crystal; symmetry; theory; highest zone-centre LO frequency [cm-1]
TbAsO4; I41/amd; ML-r2SCAN; 940
Ba6Ni4Mo5O24; #166; ML-r²SCAN+U; 857